Machine-learning estimates, not calculations

surrogate r²SCAN+rVV10 gives P6/mmm YSi<sub>2</sub> (10-10) on top of R-3m Pt<sub>2</sub>Te<sub>3</sub> (0001) a W<sub>sep</sub> of 0.49 J/m².
surrogate r²SCAN+rVV10 gives Be (0001) bonded to baddeleyite-type ZrO<sub>2</sub> (111) (remark: this method failed a lab check: a work of adhesion's change between two substrates) a W<sub>sep</sub> of 1.19 J/m².